Estimated by a model fitted to DFT

Sr2TiO4(001)/ZnGeAs2(100) interface
functional: ML-predicted r²SCAN+rVV10
work of separation: 1.08 J/m²

bcc W(110)/NiF2(110) interface
functional: ML-predicted r²SCAN+rVV10
remark: this method failed a lab check: work of separation
work of separation: 1.01 J/m²

Ti8Se3(001)/TlBr(110) interface
functional: ML-predicted r²SCAN+rVV10
remark: this method failed a lab check: work of separation
work of separation: 1.25 J/m²

YAlO3(100)/tetragonal GeO2(100) interface
functional: ML-predicted r²SCAN+rVV10
work of separation: 1.37 J/m²

Ni2B(101)/NdOCl(001) interface
functional: ML-predicted r²SCAN+rVV10
remark: this method failed a lab check: work of separation
work of separation: 0.58 J/m²

P4/mbm Nb3Si2(110) on P6/mmm ThNi2(10-10)
functional: ML-predicted r²SCAN+rVV10
work of separation: 5.01 J/m²

P21/m Ir4Si5(100) on P6/mmm YGa2(10-11)
functional: ML-predicted r²SCAN+rVV10
work of separation: 2.32 J/m²

Mo(100)/SrSe(100) interface
functional: ML-predicted r²SCAN+rVV10
remark: this method failed a lab check: work of separation
work of separation: 1.27 J/m²

CuAu(101) bonded to TiAl-terminated Ti3AlN(001)
functional: ML-predicted r²SCAN+rVV10
remark: this method has passed no lab check, and failed one on pairs that react
work of separation: 2.97 J/m²

MgTa2O6(100)/ZnWO4(010) interface
functional: ML-predicted r²SCAN+rVV10
work of separation: 0.89 J/m²

Cd(10-10)/TiSi2(010) (Fddd) interface
functional: ML-predicted r²SCAN+rVV10
work of separation: 1.61 J/m²

TiAl3(001)/Au(111) interface
functional: ML-predicted r²SCAN+rVV10
work of separation: 3.32 J/m²

Ba3Nb2O8(0001)/SnO2(100) interface
functional: ML-predicted r²SCAN+rVV10
work of separation: 0.53 J/m²

Nb2C(011)/Ti2N(210) interface
functional: ML-predicted r²SCAN+rVV10
work of separation: 3.73 J/m²

Fm-3m Li2Te(110) on R-3m SrCN2(01-12)
functional: ML-predicted r²SCAN+rVV10
work of separation: 0.44 J/m²

SrZrN2(10-14)/BaAu2O4(110) interface
functional: ML-predicted r²SCAN+rVV10
work of separation: 1.97 J/m²

Pt2Ge3(100)/Ti2GaC(10-10) interface
functional: ML-predicted r²SCAN+rVV10
work of separation: 2.4 J/m²

Au(100)/LaBO3(101) interface
functional: ML-predicted r²SCAN+rVV10
remark: this method failed a lab check: work of separation
work of separation: 0.66 J/m²

Ba2SnO4(001)/PbSe(100) interface
functional: ML-predicted r²SCAN+rVV10
work of separation: 0.89 J/m²

Hf3Te2(001)/hexagonal CdSe(11-20) interface
functional: ML-predicted r²SCAN+rVV10
remark: this method failed a lab check: work of separation
work of separation: 0.29 J/m²

Cmcm NiB(010) on F-43m GaAs(100)
functional: ML-predicted r²SCAN+rVV10
remark: this method failed a lab check: work of separation
work of separation: 1.49 J/m²

P21/c Ca3WO6(010) on P63/mmc WS2(0001)
functional: ML-predicted r²SCAN+rVV10
work of separation: 0.37 J/m²

ZrIr3(111)/SrTe(100) interface
functional: ML-predicted r²SCAN+rVV10
remark: this method failed a lab check: work of separation
work of separation: 1.47 J/m²

P42/nmc ZrO2(101) on P-3m1 Pr2O2Se(0001)
functional: ML-predicted r²SCAN+rVV10
work of separation: 1.55 J/m²

Ta4AlC3(0001)/YIr2(111) interface
functional: ML-predicted r²SCAN+rVV10
work of separation: 4.41 J/m²

Ti5Si3(10-10)/cubic CuI(110) interface
functional: ML-predicted r²SCAN+rVV10
remark: this method failed a lab check: work of separation
work of separation: 1.95 J/m²

hexagonal CdSe(10-10)/CaGeN2(100) interface
functional: ML-predicted r²SCAN+rVV10
work of separation: 1.13 J/m²

InVO4(010)/SrY2O4(100) interface
functional: ML-predicted r²SCAN+rVV10
work of separation: 0.8 J/m²

Cmcm Hf3AlN(001) on I-42d CuGaS2(101)
functional: ML-predicted r²SCAN+rVV10
remark: this method failed a lab check: work of separation
work of separation: 2.35 J/m²

TaB2(0001)/NdSb(100) interface
functional: ML-predicted r²SCAN+rVV10
work of separation: 2.43 J/m²

CuS(0001)/hexagonal GaN(0001)B interface
functional: ML-predicted r²SCAN+rVV10
remark: this method failed a lab check: work of separation
work of separation: 2.22 J/m²

Zr(0001) bonded to PbF2(111)
functional: ML-predicted r²SCAN+rVV10
remark: this method failed a lab check: a work of adhesion's change between two substrates
work of separation: 2.27 J/m²